| compound | symmetry | functional | remark | estimated band gap [eV] |
|---|---|---|---|---|
| KNd2LiSe4 | Cmcm | ML-DD-r2SCANH | 4f levels left out | 2.7 |